Within ML-r2SCAN meta-GGA, monoclinic Fr2ThF7 [C2/c] (300 K) is found to have an isotopically pure lattice thermal conductivity of 0.78 W/(m K).